In place of calculations or measurements, all entries below give a machine-learned model's estimate of what the named method would yield. Some random noise has been added.

The ML-r2SCAN data give the dopant segregation energy (positive if the dopant prefers the semiconductor interior to every interface site) for Be at a site normally held by Si at the interface of SiGe(110) with an overlayer of Co (hcp) (remark: an idealized interface) as -1.35 eV.
We report the ML-r2SCAN segregation energy per atom (most stable interface position minus a position inside the semiconductor) for substitutional Se on the Si site in the interfacial region of RhIn (relaxed from COD 1539275)/Si(001) (remark: an idealized interface) as about -2.1 eV.
ML-r2SCAN puts the segregation energy per atom (most stable interface position minus a position inside the semiconductor) for a single H interstitial at an interface site in the Nb₆C₅/Si(111) stack (remark: an idealized interface) at about -1.4 eV.
Method: ML-r2SCAN; property: segregation energy (dopant energy at the best interface site minus that inside the semiconductor); structure: Fe at an interstitial site at the interface that Si(001) forms with PdGe (remark: an idealized interface); value: -1.9 eV.
Note on the Ti_i defect at the interface that Si(111) forms with ScPt (relaxed from COD 1523662) (remark: an idealized interface): dopant segregation energy (best interface site relative to the semiconductor interior, negative if the interface is preferred) with ML-r2SCAN is about -1.04 eV.
